Q: What does ML-r2SCAN give for amorphous W0.64Fe0.09B0.27 (remark: a learned potential made the glass)?
A: The energy of formation ΔE_f is 0.14 eV atom⁻¹.

Task: estimate the ML-r2SCAN+rVV10 result for amorphous H-B-N-C (21 at.% B, 14 at.% N and 7 at.% C, balance H, 1.810 g/cc) (remark: a learned potential made the glass).
Answer: energy of formation ΔE_f -0.33 eV atom⁻¹

Task: estimate the ML-r2SCAN+rVV10 result for amorphous Zn0.45Ba0.4Si0.15O1.15 (remark: a learned potential made the glass).
Answer: energy of formation ΔE_f -2.48 eV atom⁻¹

Q: What does ML-r2SCAN give for amorphous Fe42B37W21 (remark: a learned potential made the glass)?
A: The energy of formation ΔE_f is 0.03 eV atom⁻¹.

Task: estimate the ML-r2SCAN result for amorphous Fe0.74Co0.09W0.08P0.09 (remark: a learned potential made the glass).
Answer: energy of formation ΔE_f 0.08 eV atom⁻¹

Q: What does ML-r2SCAN+rVV10 give for amorphous Ge0.62Ti0.21Te0.14Al0.03O1.98 (remark: a learned potential made the glass)?
A: The energy of formation ΔE_f is -1.99 eV atom⁻¹.

Q: What does ML-r2SCAN give for amorphous Fe39Co44B7C10 (remark: a learned potential made the glass)?
A: The energy of formation ΔE_f is 0.14 eV atom⁻¹.

Q: What does ML-r2SCAN+rVV10 give for amorphous Si0.45Ta0.46Al0.09O2.19 (remark: a learned potential made the glass)?
A: The energy of formation ΔE_f is -2.99 eV atom⁻¹.